Estimates from a network trained on simulations (not calculations)

When YZrCu4 (space group No. 185) is calculated with ML-r2SCAN, the magnitude of the spin polarisation P at the Fermi energy is 5.2 %.